Estimated by a model fitted to DFT

| Crystal | Space group | System | Method | Remark | Result |
|---|---|---|---|---|---|
| alpha-Al2O3 | R-3c | vacancy–Cu complex (V_Al–Cu_i) | estimated HSE | - | binding energy (positive if they attract) (between neutral defects) 11.5 eV |
| zinc blende InP | - | Hf–Be complex (Hf_In–Be_i) | surrogate HSE | shallow levels aren't counted | transition level above valence band (+3/+1) 0.86 eV |
| 4H-SiC | - | diffusion of the Zr_Si-V_Si complex, q=0 | ML-predicted r²SCAN | - | migration barrier 5.48 eV |
| C-type Y2O3 | - | In–N complex (In_Y–N_O) | surrogate HSE | - | binding energy (positive if they attract) (In_Y(0) + N_O(-1) → In_Y–N_O(-1)) 0.38 eV |
| monoclinic ZrO2 | P21/c | Co–O complex (Co_i–O_i) | ML-estimated HSE | shallow levels aren't counted | transition level above valence band (+3/+2) 1.24 eV |
| diamond cubic Si | Fd-3m | vacancy–Co complex (V_Si–Co_i) | estimated HSE | shallow levels aren't counted | transition level above valence band (+1/0) 0.13 eV |
| monoclinic InGaZnO4 | P2/m | Sc–vacancy complex (Sc_In–V_Zn), ordered mixed crystal | surrogate HSE | shallow levels aren't counted | transition level above valence band (+2/+1) 0.03 eV |
| MgO | Fm-3m | C on O's site next to Li on Mg's site | estimated HSE | shallow levels aren't counted | transition level above valence band (-2/-3) 4.96 eV |
| 2H-AlN | - | Fe–H complex (Fe_Al–H_i) | ML-HSE | - | binding energy (positive if they attract) (between neutral defects) 2.35 eV |
| h-BN | P63/mmc | Ba on B's site next to Li on B's site | ML-predicted HSE | - | binding energy (positive if they attract) (Ba_B(0) + Li_B(0) → Ba_B–Li_B(0)) 3.2 eV |
| monoclinic HfO2 | P21/c | Te–Fe complex (Te_O–Fe_i) | ML-estimated HSE | - | binding energy (positive if they attract) (Te_O(0) + Fe_i(-2) → Te_O–Fe_i(-2)) 0.99 eV |
| hexagonal La2O3 | - | Se–La complex (Se_O–La_i) | ML-HSE | shallow levels aren't counted | transition level above valence band (+3/+1) 4.22 eV |
| ordered zinc blende SiGe | - | B_i migration, q=0 | ML-estimated r²SCAN | - | migration barrier 0.74 eV |
| quartz (SiO2) | P3221 | Sr–Li complex (Sr_Si–Li_i) | ML-estimated HSE | shallow levels aren't counted | transition level above valence band (+1/0) 1.55 eV |
| monoclinic HfZrO4 | Pc | Al–Fe complex (Al_Zr–Fe_Hf), ordered mixed crystal | ML-HSE | - | binding energy (positive if they attract) (Al_Zr(-1) + Fe_Hf(-1) → Al_Zr–Fe_Hf(-2)) 0.01 eV |
| wurtzite BeO | P63mc | B–Fe complex (B_Be–Fe_Be) | estimated HSE | shallow levels aren't counted | transition level above valence band (0/-1) 7.05 eV |